Surrogate-model predictions for materials that may not exist.

1. O12H10Cl2As6S2Zn (space group C2/c): ML-r2SCAN+rVV10 shifted to the HSE06 gap optical birefringence at 589 nm 0.094